Estimates for ideal, clean interfaces

cubic RuS₂(100) on top of cubic RbBr(100) by surrogate r2SCAN+rVV10 => work of separation 0.3 J/m²
cubic Ir(111) on top of tetragonal BaMoO₄(101) by surrogate r2SCAN+rVV10 (remark: this method failed a lab check: work of separation) => work of separation 0.78 J/m²
Au(111) on ThO2(110) (fluorite structure) by surrogate r2SCAN+rVV10 (remark: this method failed a lab check: a work of adhesion's change between two substrates) => work of separation 0.92 J/m²
P63/mmc Ho(0001) on P63/mmc Zr(10-10) by surrogate r2SCAN+rVV10 => work of separation 2.91 J/m²
orthorhombic PtGe(101) on top of cubic C(111) by surrogate r2SCAN+rVV10 (remark: this method failed a lab check: work of separation) => work of separation 3.99 J/m²
P6/mmm ScB2(0001) on Fm-3m Ar(111) by surrogate r2SCAN+rVV10 (remark: this method failed a lab check: work of separation) => work of separation 0.26 J/m²
Co2Si-type Ni₂Ge(001) on top of body-centered cubic Li(110) by surrogate r2SCAN+rVV10 => work of separation 2.44 J/m²
Pm-3m CoGa(110) on Fm-3m Ir(111) by surrogate r2SCAN+rVV10 => work of separation 4.67 J/m²
cubic GaAs(100) on top of tetragonal Ba₂OTe(001) by surrogate r2SCAN+rVV10 => work of separation 0.51 J/m²
cubic TaIr₃(110) on top of α-CaF₂(110) by surrogate r2SCAN+rVV10 (remark: this method failed a lab check: work of separation) => work of separation 1.39 J/m²
R-3m As(0001) on P63/mmc TaS2(0001) by surrogate r2SCAN+rVV10 => work of separation 0.41 J/m²
rock-salt ThGe(100) on top of orthorhombic SiSe₂(010) by surrogate r2SCAN+rVV10 (remark: this method failed a lab check: work of separation) => work of separation 0.53 J/m²
orthorhombic Pt₂Ge₃(100) on top of B2 TlCl(110) by surrogate r2SCAN+rVV10 (remark: this method failed a lab check: work of separation) => work of separation 0.89 J/m²
cubic Laves phase YRh₂(110) on top of half-Heusler YNiSb(110) by surrogate r2SCAN+rVV10 (remark: this method failed a lab check: work of separation) => work of separation 2.77 J/m²
cubic YMg(100) on top of orthorhombic Ag₃Sn(001) by surrogate r2SCAN+rVV10 => work of separation 2.43 J/m²
P-Ti₃AlC(100) on top of tetragonal Mo₂N(100) by surrogate r2SCAN+rVV10 => work of separation 5.25 J/m²
polar orthorhombic ZrO₂(110) on top of tetragonal PtS(101) by surrogate r2SCAN+rVV10 => work of separation 1.25 J/m²
D03-ordered Fe₃Al(110) on top of CuAu-type NbIr(110) by surrogate r2SCAN+rVV10 => work of separation 4.78 J/m²
hexagonal Ti(101̄1) on top of hexagonal Re(101̄0) by surrogate r2SCAN+rVV10 => work of separation 5.49 J/m²
Fd-3m LaRu2(100) on Fm-3m CsF(100) by surrogate r2SCAN+rVV10 (remark: this method failed a lab check: work of separation) => work of separation 0.73 J/m²
hexagonal Ta₂AlC(0001) on top of trigonal Se(101̄0) by surrogate r2SCAN+rVV10 (remark: this method failed a lab check: work of separation) => work of separation 4.13 J/m²
tetragonal Mo₅Si₃(100) on top of trirutile-type Bi₂MgO₆(100) by surrogate r2SCAN+rVV10 (remark: this method failed a lab check: work of separation) => work of separation 5.14 J/m²
cubic PbF₂(111) on top of K2NiF4-type Ba₂ZrS₄(001) by surrogate r2SCAN+rVV10 => work of separation 0.64 J/m²
ε-Cu₁₅Si₄(100) on top of orthorhombic CaSO₄(010) by surrogate r2SCAN+rVV10 (remark: this method failed a lab check: work of separation) => work of separation 0.44 J/m²
B2 ThTe(111) on top of cubic Cu₃Au(111) by surrogate r2SCAN+rVV10 => work of separation 2.78 J/m²
orthorhombic CoGe₂(201) on top of hexagonal LaCu₂(0001) by surrogate r2SCAN+rVV10 => work of separation 2.4 J/m²
MgCu2-type ZrW₂(110) on top of cubic MgAu(100) by surrogate r2SCAN+rVV10 => work of separation 3.49 J/m²
cubic HfPdSn(100) on top of cubic MgSe₂(100) by surrogate r2SCAN+rVV10 => work of separation 1.77 J/m²
cubic LaPb₃(100) on top of hexagonal Zr₃Al₃C₅(0001) by surrogate r2SCAN+rVV10 => work of separation 1.76 J/m²
tetragonal Si₃Ge(112) [diamond structure (110)] on top of spinel MgSc₂S₄(110) by surrogate r2SCAN+rVV10 => work of separation 1.1 J/m²
cubic MgAl₂O₄(100) on top of orthorhombic ZnSb(100) by surrogate r2SCAN+rVV10 => work of separation 0.99 J/m²
Fm-3m DyH2(110) on Pbcn Rh2O3(010) by surrogate r2SCAN+rVV10 (remark: this method failed a lab check: work of separation) => work of separation 3.98 J/m²